CsFeO2 has an ML-estimated direct band gap of 3.90 eV at room temperature.
Recall: the ML-estimated E_g^dir of S0.8Sb0.2 is 1.45 eV.
Nominal ML-estimated direct gap of Sr1.66Ti0.34N2: 2.92 eV
The ML-estimated direct gap characteristic of Co(GeP)3 (P21) is 1.22 eV.